Surrogate-model predictions for materials that may not exist (not simulated directly):

When YFeMo3O4F12 (No. 15) is calculated with ML-r2SCAN+U, the hole effective mass is 14.7 m₀.

We ran ML-r2SCAN+rVV10 with HSE06 band edges on Os(0001) on a SrHfO3(001) (orthorhombic perovskite structure) substrate and found that its electron Schottky barrier is 2.25 eV.

We ran ML-r²SCAN on Si0.53B0.47OxNy glass (N/(N+O) = 0.06) (remark: a learned potential made the glass) and found that its static relative permittivity is 3.74.

We ran ML-r²SCAN on W5Re2C7 (P-6m2) and found that its α_V/3 at 300 K is 3.9 ppm/K.